Estimated by a model fitted to DFT

estimated HSE06 gives the vacancy complexed with a substitutional vanadium dopant in Ge-I a binding energy (positive if they attract) (between neutral defects) of 1.87 eV. surrogate r2SCAN predicts that interstitial Mn in the 0 charge state in 3C-SiC has a migration barrier of 2.38 eV. ML-HSE06 predicts that the nearest-neighbour configuration of Na at an interstitial site and Se at a site normally held by N in wurtzite AlN (P63mc) (remark: shallow levels aren't counted) has a transition level above valence band (+1/0) of 4.66 eV. ML-estimated HSE06 gives a complex of substitutional Ca on the In sublattice and Ti on the In site in bixbyite In2O3 a binding energy associated with Ca_In(+1) + Ti_In(+1) → Ca_In–Ti_In(+2) of 0.08 eV. ML-predicted r2SCAN gives mobile interstitial Sn with charge +2 in ZrO2 (P42/nmc) (tetragonal) a kinetic barrier to long-range diffusion of 1.97 eV. ML-HSE06 predicts that the Be_Hf-N_i pair in HfO2 (Pca21) (remark: shallow levels aren't counted) has a location of ε(-2/-3) above the valence band edge of 3.37 eV. estimated HSE06 predicts that a complex of C replacing an As atom and Mo substituting for Al in zinc-blende AlAs has a fixed-charge binding energy for C_As(-1) + Mo_Al(+1) → C_As–Mo_Al(0) of 0.65 eV. ML-predicted HSE06 gives substitutional B on the Si sublattice next to a F_i interstitial in hafnon, HfSiO4 a binding energy (positive if they attract) (B_Si(-1) + F_i(-1) → B_Si–F_i(-2)) of -0.41 eV. surrogate r2SCAN gives Sr_i(+2) in Si3N4 (β-phase) a migration barrier of 0.23 eV. estimated HSE06 predicts that Ru(i) [+2] in Al2O3 (C2/m) (θ-phase) has a migration barrier of 1.44 eV. ML-HSE06 hybrid DFT predicts that a complex of vanadium at an interstitial site and a Si vacancy defect in N₂OSi₂ (Cmc2₁, orthorhombic) (remark: shallow levels aren't counted) has an E_c − ε(0/−) of 3.76 eV. ML-HSE06 predicts that the Zr-on-Ge substitution in the first coordination shell of a vacancy left by a missing Ge atom in rutile GeO2 has an energy released by the reaction Zr_Ge(0) + v_Ge(0) → Zr_Ge–v_Ge(0) of 0.68 eV. ML-estimated r2SCAN gives interstitially diffusing Fe in the +3 charge state in zinc-blende ZnSe a diffusion barrier of 0.86 eV. ML-HSE06 gives Ti on Ce's site next to interstitial Cu in ceria (CeO2) (Fm-3m) (remark: shallow levels aren't counted) a (+3/+2) level measured from the valence band maximum of 0.63 eV. ML-estimated r2SCAN gives the 0 state of mobile interstitial Ge in Sc2O3 (bixbyite) an activation energy for migration of 1 eV. estimated HSE06 predicts that the Ge_Mg-Na_Mg pair in MgO (Fm-3m) has an energy released by the reaction Ge_Mg(0) + Na_Mg(-1) → Ge_Mg–Na_Mg(-1) of 0.13 eV. ML-estimated HSE06 gives a single Ta atom replacing La next to substitutional Mo on the Al site in rhombohedral LaAlO3 (R-3c) a defect-pair binding energy for Mo_Al(+1) + Ta_La(+1) → Mo_Al–Ta_La(+2) of 0.39 eV. ML-HSE06 predicts that the N_O-Ti_Sn complex in rutile SnO2 has a binding energy (positive if they attract) (N_O(+3) + Ti_Sn(0) → N_O–Ti_Sn(+3)) of 1.05 eV. ML-estimated HSE06 gives an indium atom occupying a gallium site next to zinc in place of one gallium atom in β-Ga2O3 a binding energy of the +1 complex of 0.01 eV. surrogate HSE06 predicts that Zr occupying one Ti site as a nearest neighbour of I occupying one O site in rutile TiO2 has a pair binding energy (I_O(+3) + Zr_Ti(0) → I_O–Zr_Ti(+3)) of -0.04 eV. estimated HSE06 gives a complex of C replacing a Ga atom and Na on the Ga site in wurtzite GaN (P63mc) a defect-pair binding energy for C_Ga(+2) + Na_Ga(0) → C_Ga–Na_Ga(+2) of 1.6 eV. surrogate r2SCAN gives the interstitial Fe atom carrying total charge +2 in Y3Al5O12 (garnet) a migration barrier of 0.78 eV. ML-HSE06 gives one In atom in place of a host Si atom adjacent to Cl occupying one Si site in silicon a binding energy for all-neutral constituents of 2.41 eV. ML-estimated HSE06 gives a complex of Mn substituting for B and one Ta atom in place of a host B atom at nearest-neighbour separation in bulk hexagonal BN (remark: shallow levels aren't counted) a +2/+1 ionization level above the VBM of 1.37 eV.